Predictions of a model fitted to DFT for possibly hypothetical materials.

formula; symmetry; system; method; remark; result
SiGe(001) with a TiS overlayer; -; -; ML-r2SCAN with HSE06 band edges; this method failed a lab check; n-SBH 0.68 eV
ZnV2O6(10-1) on Te2O5(100); -; -; ML-r2SCAN+rVV10 with HSE06 band edges; -; valence band offset (film relative to the substrate) 0.28 eV
In7AlP8; F-43m; neutral P monovacancy (V_P), under phosphorus-rich conditions; ML-r2SCAN+rVV10; -; energy of formation 3.00 eV
amorphous Ge27Se7Te66; -; -; ML-r2SCAN+rVV10; a learned potential made the glass; E_form 0.05 eV atom⁻¹
SrSc4Mg5; P4/mmm; -; ML-DFT-r2SCAN; -; predicted VBM–CBM gap 0.00 eV
diamond(001) with a Sc5Si3 overlayer; -; -; ML-r2SCAN with HSE06 band edges; this method failed a lab check; n-SBH 3.96 eV
C3InH9; P-1; -; ML-r2SCAN+rVV10; -; E_form -0.08 eV atom⁻¹
MnNi3Al2; P-3m1; -; ML-DFT-r2SCAN; -; B0 168 GPa
Sr2Mg2In6O13; R3; (10-14)-oriented surface, from the bulk band edges; ML-DFT-HSE06; -; E_vac − E_VBM 6.31 eV
amorphous Hf0.4Al0.34Mg0.26O1.57; -; -; ML-r2SCAN with HSE06's shift; "a learned potential made the glass; this method failed a lab check"; predicted Tauc band gap 5.71 eV
Ba4Ti2VF16; Cm; -; ML-DFT-HSE06; -; predicted VBM–CBM gap 2.07 eV
amorphous B0.48H0.2C0.19N0.13 (density 1.783 g/cm³); -; -; ML-DFT-r2SCAN; a learned potential made the glass; total dielectric constant (electronic + ionic) 7.25
amorphous Al0.48Zr0.32Nb0.2O1.86; -; -; ML-r2SCAN with HSE06's shift; "a learned potential made the glass; this method failed a lab check"; predicted Tauc band gap 4.48 eV
U3PoO8; Pm-3m; -; ML-DFT-HSE06; -; predicted VBM–CBM gap 1.19 eV
NaLi3Au2O5; Fm-3m; -; ML-r2SCAN+U; without LO-TO splitting; highest optical phonon frequency at Γ 636 1/cm
BaNb2O6 (barium metaniobate); P-31m; -; ML-r2SCAN+rVV10, averaged at 300 K; -; average hole effective mass 1.71 mₑ